Rough figures, taken from calculations and perturbed at random.

Result for S incorporated on Ge or Si sites at the boundary between the Si0.75Ge0.25 layer and the underlying Si(001) (areal density 1.69 × 10¹⁴ cm⁻²) (remark: the alloy is an ordered stand-in), approximate r2SCAN meta-GGA level, energy change on moving the impurity from bulk silicon to the interface: -0.10 eV.
Evaluating the metastable (2+/+) level's depth below the conduction band minimum for a complex of As substituting for Si and the H interstitial in zinc-blende Si0.5Ge0.5 (ordered arrangement of the alloy atoms) (remark: As_Si–H_i can rearrange into a lower defect) with approximate HSE06 hybrid DFT gives about -0.33 eV.
Our approximate HSE06 hybrid DFT estimate of the energy change on moving the impurity from bulk silicon to the interface for O in an interfacial interstitial site of the Ge-on-Si(001) heterostructure (areal density 1.69 × 10¹⁴ cm⁻²) (remark: a nearly equal site gives another shift) is -0.03 eV.
Question: For In_Si in layer 1 of the a-Ti0.50(Si,Ge)0.50/Si0.5Ge0.5 contact (wide sample 9, site 2, coordination: 1 Ti, 1 Ge, 3 Si), what is the change in electron Schottky barrier height in approximate HSE06 + spin-orbit coupling? Answer: 0.09 eV.
We report the approximate HSE06 hybrid DFT (0/-) level's depth below the conduction band minimum for a complex of Hf substituting for Al and the H interstitial in theta-aluminium oxide as about 0.14 eV.
For the barrier height for electrons going from β-Ga2O3 to β-AlIn0.5Ga0.5O3 of β-Ga2O3/β-AlIn0.5Ga0.5O3 on β-Ga2O3(−201), approximate dielectric-dependent hybrid + spin-orbit coupling yields about 0.3 eV.
The barrier height for electrons going from Er2O2Se to CaIr2P2 that approximate r2SCAN+rVV10 with HSE06 band edges assigns to P3221 CaIr2P2(0001) on P-3m1 Er2O2Se(0001) (remark: 4f levels left out) is -1.48 eV.
The approximate r2SCAN+rVV10 with HSE06 band edges data give the barrier height ΦBn for a Rh (001)/LiYF4 (101) stack as about 4.9 eV.
The approximate r2SCAN+rVV10 functional places the ideal work of separation (unrelaxed) for monolayer MoS2 on ZrTe2 at 0.31 J/m2.
For Ga on Si's site next to interstitial O in 4H-SiC (P63mc), the binding energy Eb for EF at the VBM (positive = bound) expected from approximate HSE06 hybrid DFT is 1.22 eV.
Entry for an AuZn (110)/BiAlO3 (11-20) stack (remark: this method failed a lab check: a barrier's change between two metals on one substrate): approximate r2SCAN+rVV10 with HSE06 band edges barrier height ΦBn = about 0.80 eV.
The approximate HSE06 hybrid DFT result for the energy change on moving the impurity from bulk silicon to the interface of N incorporated on Ge or Si sites at the boundary between the Si0.5Ge0.5 layer and the underlying Si(111) (areal density 1.95 × 10¹⁴ cm⁻²) (remark: another sort of site lies lower; the alloy is an ordered stand-in) is -0.14 eV.
Turning to B diffusing interstitially in polar orthorhombic hafnium dioxide (Pca2_1, triply positive), the approximate r2SCAN meta-GGA Em along [0 0 1] amounts to 0.69 eV.
The approximate HSE06 hybrid DFT result for the (2-/3-) level's depth below the conduction band minimum of a complex of the W vacancy and the H interstitial in 2H-tungsten(IV) selenide (P6_3/mmc) (remark: at or just beyond a band edge in HSE06) is about -0.08 eV.
Entry for tin incorporated on the silicon site surrounded by 1 Ti, 2 Ge and 2 Si (plane 1, site 1) in sample 9 of Si0.5Ge0.5 contacted with amorphous Ti0.50(Si,Ge)0.50: approximate r2SCAN (Ansatz, on VASP's structure, spin orbit: False) bulk-to-site segregation energy = about 0.12 eV.
